Surrogate-model predictions

ML-estimated r2SCAN+rVV10 predicts that cubic LaH₂ (111) on an orthorhombic NiGe (101) substrate has an ideal work of separation of 2.21 J m⁻².
ML-estimated r2SCAN+rVV10 gives rutile IrO₂ (101) on an orthorhombic Ca₂Sn (100) substrate (remark: this method failed a lab check: work of separation) an ideal work of separation of 2.36 J m⁻².
ML-estimated r2SCAN+rVV10 gives P63/mmc Ti2GaC(0001) on Pm-3m YbIn(100) an ideal work of separation of 3.37 J m⁻².
ML-estimated r2SCAN+rVV10 predicts that C15 NdMg₂ (110) on a hexagonal MoS₂ (0001) substrate (remark: this method failed a lab check: work of separation) has an ideal work of separation of 1.21 J m⁻².
ML-estimated r2SCAN+rVV10 predicts that Pnma Cr3C2(001) on Pm-3m TbMg(110) has an ideal work of separation of 3.21 J m⁻².
ML-estimated r2SCAN+rVV10 predicts that hexagonal Ho (0001) on a cubic BaF₂ (110) substrate (remark: this method failed a lab check: work of separation) has an ideal work of separation of 0.95 J m⁻².
ML-estimated r2SCAN+rVV10 predicts that Cmmm Ta5B6(010) on Fd-3m Lu2Ti2O7(100) (remark: this method failed a lab check: work of separation) has an ideal work of separation of 1.43 J m⁻².
ML-estimated r2SCAN+rVV10 gives orthorhombic ScSi (111) on an orthorhombic InS (010) substrate (remark: this method failed a lab check: work of separation) an ideal work of separation of 1.64 J m⁻².
ML-estimated r2SCAN+rVV10 predicts that I4/mmm TaNi2(001) on F-43m InAs(110) (remark: this method failed a lab check: work of separation) has an ideal work of separation of 2.58 J m⁻².
ML-estimated r2SCAN+rVV10 gives γ′-Cu₃Al (001) on a cubic Fe (100) substrate an ideal work of separation of 3.09 J m⁻².
ML-estimated r2SCAN+rVV10 predicts that Fd-3m HfMo2(111) on Fm-3m PaN(100) has an ideal work of separation of 3.28 J m⁻².
ML-estimated r2SCAN+rVV10 predicts that fcc Al (111) on a hexagonal perovskite Ba₅Nb₄O₁₅ (0001) substrate (remark: this method failed a lab check: work of separation) has an ideal work of separation of 0.91 J m⁻².